According to ML-r2SCAN+rVV10, FeBiCa<sub>2</sub>S<sub>5</sub> [Pnma] has a min(E<sub>non</sub>-FM) − E<sub>FM</sub> of -99 meV per magnetic atom.
At the ML-r2SCAN level, PtCoY<sub>6</sub> [Pmc2<sub>1</sub>] shows a min(E<sub>non</sub>-FM) − E<sub>FM</sub> of -2 meV per magnetic atom.
At the ML-r2SCAN+U level, FeK<sub>4</sub>O<sub>3</sub> [Cc] shows a min(E<sub>non</sub>-FM) − E<sub>FM</sub> of -4 meV per magnetic atom.
At the ML-r2SCAN+U level, Cu<sub>20</sub>NbO<sub>40</sub>P<sub>7</sub> [P1] shows a min(E<sub>non</sub>-FM) − E<sub>FM</sub> of -9 meV per magnetic atom.
According to ML-r2SCAN, Zr3Cu [Pm-3m] has a min(E<sub>non</sub>-FM) − E<sub>FM</sub> of -2 meV per magnetic atom.
According to ML-r2SCAN, Cu<sub>8</sub>Pt [P-3m1] has a min(E<sub>non</sub>-FM) − E<sub>FM</sub> of 0 meV per magnetic atom.
At the ML-r2SCAN+U level, MnRh2O6 [P42/mnm] shows a min(E<sub>non</sub>-FM) − E<sub>FM</sub> of -1 meV per magnetic atom.
According to ML-r2SCAN+U+rVV10, Fe<sub>7</sub>Ge<sub>3</sub>O<sub>18</sub>H<sub>8</sub> [P1] has a min(E<sub>non</sub>-FM) − E<sub>FM</sub> of -19 meV per magnetic atom.